# ML estimates for real and hypothetical materials (not simulated directly)

With an ML model of the study of adsorption in HSE06 (starting from r2SCAN's structures), we obtain for the (1 1 6) facet of La-Mg-Ga compound LaMgGa$_{3}$ in I-4m2, tetragonal an OH adsorption energy (HSE06) of -1.31 eV.
With ML-r2SCAN, we obtain for the Ag(Pb) alloy at 900 K a GB segregation free energy of -0.27 eV.
With ML-HSE06, we obtain for Mg$_{2}$Zn$_{5}$AlOF$_{15}$ in Pmm2, orthorhombic a predicted bandgap of 5.03 eV.
Calculations on TaSn$_{10}$Te$_{16}$As$_{5}$ in P4/mmm, tetragonal with ML-r2SCAN+rVV10 yield a heat of formation of -0.13 eV atom⁻¹.
With an ML model of a dielectric-dependent hybrid + SOC, we obtain for the Sr$_{x}$Ca$_{1-x}$SnO$_{3}$ (x = 0.5)/La$_{0.5}$Y$_{0.5}$Al$_{0.5}$Sc$_{0.5}$O$_{3}$ heterojunction, coherently strained to (001)-oriented K$_{0.5}$Ag$_{0.5}$TaO$_{3}$ (remark: this method failed a lab check) a conduction band offset ΔE$_{c}$ (positive if lower in the first layer) of 2.50 eV.
With ML-r2SCAN, we obtain for La$_{3}$Ta$_{8}$V$_{4}$B$_{9}$O$_{48}$ in Pmmn, orthorhombic a bulk modulus B of 160 GPa.
Calculations on the a-SiO$_{2}$/actinium oxide/a-HfO$_{2}$ heterostructure with ML-r2SCAN (remark: a learned potential made the glass; this method failed a lab check; the HfO2 is largely crystalline) yield a shift in threshold voltage of -0.599 V.
With an ML model of a dielectric-dependent hybrid + SOC, we obtain for the Ba$_{x}$Pb$_{1-x}$HfO$_{3}$ (x = 0.5)/BaSn$_{x}$Ti$_{1-x}$O$_{3}$ (x = 0.25) heterojunction, coherently strained to (001)-oriented PrScO$_{3}$ (remark: this method failed a lab check) a conduction band offset ΔE$_{c}$ (positive if lower in the first layer) of -1.11 eV.
With ML-r2SCAN+rVV10 with HSE06 band edges, we obtain for the SiO$_{2}$(101) (α-cristobalite structure)/Al$_{3}$Sc(111) interface a φ$_{Bn}$ of 3.36 eV.
With ML-r2SCAN+U, we obtain for KNi(SO4)F·2H2O in P21/m a hole mass of 10.3 m₀.
Calculations on a-Sn$_{0.56}$Ga$_{0.35}$Bi$_{0.09}$O$_{1.78}$ with ML-r2SCAN+rVV10 (remark: a learned potential made the glass) yield a modulus of elasticity of 120 GPa.
With ML-r2SCAN+rVV10, we obtain for the Au(110)/single-layer arsenene junction an ideal work of separation (unrelaxed) of 1.00 J m⁻².